Estimates for ideal, clean interfaces

| Crystal | Method | Work of separation [J/m²] |
|---|---|---|
| P63mc InN(11-20) on R-3m CuCrO2(1-102) | estimated r²SCAN+rVV10 | 1.51 |